Task: estimate the ML-r2SCAN meta-GGA result for the Ba-Pd-Zn compound Ba3Pd4Zn7 in C2/m.
Answer: shear modulus of elasticity 16.0 GPa

Task: estimate the ML-r2SCAN meta-GGA result for NbV2AuS3O3 in Cmcm.
Answer: shear modulus of elasticity 42.9 GPa

Q: What does ML-r2SCAN+rVV10 give for Sn2CuHfHo2Li3Se9 in P-1?
A: The shear modulus of elasticity is 28.5 GPa.

Task: estimate the ML-r2SCAN meta-GGA result for BaCoZnAs2 (barium cobalt zinc arsenide) in Pmm2.
Answer: shear modulus of elasticity 33.1 GPa

Task: estimate the ML-r2SCAN meta-GGA result for Cu3GeSe4 in P-43m.
Answer: shear modulus of elasticity 25.1 GPa

Task: estimate the ML-r2SCAN meta-GGA result for Ba2Ge4IrRuRh2 in P4/mmm.
Answer: shear modulus of elasticity 50 GPa

Q: What does ML-r2SCAN+rVV10 give for Hg3CaP6O18Br2 in P1?
A: The shear modulus of elasticity is 20.3 GPa.

Task: estimate the ML-r2SCAN meta-GGA result for the Li-Zr-Pd-In compound LiZrPdIn in F-43m.
Answer: shear modulus of elasticity 58 GPa

Task: estimate the ML-r2SCAN meta-GGA result for NbTa2Lu3GeO13 in P21/c.
Answer: shear modulus of elasticity 77 GPa

Task: estimate the ML-r2SCAN meta-GGA result for Mg2Pt3Se8 (magnesium platinum selenide) in Pbam.
Answer: shear modulus of elasticity 22.7 GPa

Q: What does ML-r2SCAN meta-GGA give for Sc3B3GeTe8 in R-3m?
A: The shear modulus of elasticity is 24.5 GPa.

Task: estimate the ML-DFT (PBEsol) result for AlGe2 (aluminum germanide) in Pnnm.
Answer: shear modulus of elasticity 31.6 GPa

Task: estimate the ML-r2SCAN meta-GGA result for the Sr-Pd-Ga-In compound Sr2PdGaIn4 in Amm2.
Answer: shear modulus of elasticity 27.0 GPa

Q: What does ML-r2SCAN meta-GGA give for the Na-Ni compound NaNi2 in Fd-3m?
A: The shear modulus of elasticity is 50 GPa.

Q: What does ML-r2SCAN meta-GGA give for Ag5Sb4 (silver antimonide) in I4/mmm?
A: The shear modulus of elasticity is 16.1 GPa.

Task: estimate the ML-r2SCAN meta-GGA result for Cu2MnO3 (copper manganese oxide) in P-1.
Answer: shear modulus of elasticity 46.7 GPa

Task: estimate the ML-r2SCAN meta-GGA result for Ba7SnB6O18 in R-3.
Answer: shear modulus of elasticity 30.5 GPa

Task: estimate the ML-r2SCAN+rVV10 result for La6Mg3GePt2O18 in Pmmm.
Answer: shear modulus of elasticity 82 GPa

Q: What does ML-r2SCAN meta-GGA give for Co3Cu2Zn2P4 (cobalt copper zinc phosphide) in P-3m1?
A: The shear modulus of elasticity is 47.4 GPa.

Q: What does ML-r2SCAN meta-GGA give for LaNi5Si2 (lanthanum nickel silicide) in Immm?
A: The shear modulus of elasticity is 66 GPa.

Q: What does ML-r2SCAN meta-GGA give for LaYPdGa in Amm2?
A: The shear modulus of elasticity is 19.8 GPa.

Q: What does ML-r2SCAN+rVV10 give for Sr2ZnBiN in P21/m?
A: The shear modulus of elasticity is 29.3 GPa.

Q: What does ML-r2SCAN meta-GGA give for RhPt8SnAl4Sr2 in P-4m2?
A: The shear modulus of elasticity is 48.6 GPa.

Q: What does ML-DFT (PBEsol) give for Ru5SnAs4 in I-4m2?
A: The shear modulus of elasticity is 71 GPa.